Machine-learning estimates, not calculations

estimated HSE06 run on HfO2 in Pca21, single O vacancy paired with Mn occupying one Hf site at nearest-neighbour distance finished: binding energy (positive if they attract) (Mn_Hf(-2) + v_O(0) → Mn_Hf–v_O(-2)) = 0.61 eV